Estimates, from a fitted model

Columns: ML-estimated bulk modulus K [GPa]; ML-estimated heat of formation [eV/atom]; ML-estimated Youngs modulus [GPa]
SrAl₂C₂O₈ is 67, -2.66, 82
Pt₃Ti₂ is 208, -0.90, 199
Cs3BiTe3 is 11.1, -0.96, 15.7
Cr₃V₇O₂₂ is 55, -2.34, 88
DyGePIr is 146, -1.02, 150
NaSi₂PO₆ is 58, -2.78, 85
Cs₀.₇₆₃₆K₀.₀₆₆₄Fe₁.₇₂Se₂ is 21.2, -0.74, 28.6
Te₃P₂ is 27.5, 0.04, 43.6
Co₁₂Ho₂BaP₉ is 157, -0.77, 236
Ni2Mo3O0.75N0.25 is 305, -0.40, 316
Ba₀.₉₂Ni₄Sb₅.₃₂Sn₆.₆₈ (Im3̄) is 84, -0.32, 111
Cs2Mo3S6 is 35.3, -1.06, 52
Ni₂CdNaF₇ is 79, -2.42, 85
TiPrS₄ is 70, -1.75, 81
MoV₂AlPrO₁₁ is 82, -2.72, 98
NbSe₄NO₅ (P1̄) is 27.3, -0.97, 48.0
CaSi₂NiRu₃O₁₂ is 165, -2.04, 189
YMoO4 is 154, -2.89, 180
LuP₆IO₁₀ is 25.5, -2.21, 43.4
Fe₂Cd₃Si₃S₁₂ (Ia3̄d) is 54, -0.77, 61
RbCuN₃O₆ is 21.9, -0.57, 32.1
CdB₂ is 148, 0.11, 236
Y₃C₂ is 68, -0.51, 74
Mg0.22Mn0.78Cr2O4 is 198, -2.41, 183